A neutral calcium-site vacancy (VCa) in Ca₅Bi₂O₂ (P4/mmm, #123) (Ca-rich) was studied in ML-r²SCAN+rVV10, where its formation energy equals 3.15 eV.
A neutral Fe vacancy in Rb3Fe2S4 (Pnma) (Fe-rich) was studied in ML-r²SCAN+rVV10, where its formation energy equals 1.94 eV.
A neutral oxygen-site vacancy (VO) in TeMg₂O₄ (Ima2, #46) (O-rich) was studied in ML-r²SCAN+U, where its formation energy equals 3.38 eV.
Within ML-r2SCAN, a neutral nitrogen-site vacancy (VN) in Cs₃NaRe₂N₆ (Cc, #9) (N-rich) is found to have a formation energy of 1.92 eV.
A neutral O vacancy in TiGaO3 (R-3c) (O-rich) was studied in ML-r²SCAN+U, where its formation energy equals 5.21 eV.
A neutral silicon-site vacancy (VSi) in GaCuSi (P6̄2m, #189) (Si-rich) was studied in ML-r2SCAN, where its formation energy equals -0.27 eV.
Within ML-r2SCAN, a neutral bismuth-site vacancy (VBi) in LaBi₃Te₂Se₄ (P4/nmm, #129) (Bi-rich) is found to have a formation energy of 1.89 eV.
Within ML-r2SCAN, a neutral nitrogen-site vacancy (VN) in Ge₆ZnN (P1̄, #2) (N-rich) is found to have a formation energy of 1.65 eV.
A neutral N vacancy in C16H28N2O5S (P1) (N-rich) was studied in ML-r2SCAN, where its formation energy equals 2.19 eV.
Within ML-r2SCAN, a neutral silicon-site vacancy (v_{Si}) in MgV₂Si₂ (I4/mmm, #139) (Si-rich) is found to have a formation energy of 2.71 eV.
Within ML-r2SCAN, a neutral Ga vacancy in EuSe2Ga (Pnma) (Ga-rich) is found to have a formation energy of 1.05 eV.
A neutral tellurium-site vacancy (VTe) in Bi₂Sn₂Te₅ (P3̄m1, #164) (Te-rich) was studied in ML-r2SCAN, where its formation energy equals 1.69 eV.
A neutral silicon-site vacancy (VSi) in Mn₂Co₃Si (Cmmm, #65) (Si-rich) was studied in ML-r2SCAN, where its formation energy equals 3.46 eV.
Within ML-HSE06, a neutral oxygen-site vacancy (VO) in Ca₂CoO₄ (Fddd, #70) (O-rich) is found to have a formation energy of 2.41 eV.
Within ML-r2SCAN, a neutral O vacancy in RbNbWO6 (Ima2) (O-rich) is found to have a formation energy of 4.99 eV.
Within ML-r²SCAN+rVV10, a neutral nitrogen-site vacancy (VN) in ThSn₃N (P4/nmm, #129) (N-rich) is found to have a formation energy of 2.61 eV.
A neutral tellurium-site vacancy (VTe) in Ca₅MgTe₆ (C2/m, #12) (Te-rich) was studied in ML-r²SCAN+rVV10, where its formation energy equals 4.39 eV.
A neutral O vacancy in AgScSi2O6 (C2/c) (O-rich) was studied in ML-HSE06, where its formation energy equals 4.90 eV.
Within ML-r2SCAN, a neutral palladium-site vacancy (VPd) in Zr₈C₂Pd (Amm2, #38) (Pd-rich) is found to have a formation energy of 2.61 eV.
A neutral tin-site vacancy (v_{Sn}) in GdSn₂TaV₈O₂₈ (Pc, #7) (Sn-rich) was studied in ML-r2SCAN, where its formation energy equals 10.24 eV.
Within ML-r²SCAN+U, a neutral oxygen-site vacancy (VO) in Li₆BaGe₂Si₆O₂₀ (R3̄, #148) (O-rich) is found to have a formation energy of 5.24 eV.
Within ML-r²SCAN+rVV10, a neutral sulfur-site vacancy (VS) in BaZn₃S₄ (I4̄2m, #121) (S-rich) is found to have a formation energy of 3.39 eV.
A neutral nitrogen-site vacancy (VN) in Zr₈W₃N₄ (C2/m, #12) (N-rich) was studied in ML-r2SCAN, where its formation energy equals 3.83 eV.
A neutral Zn vacancy in Sr2Zn3O5 (Cmmm) (Zn-rich) was studied in ML-r2SCAN, where its formation energy equals 4.04 eV.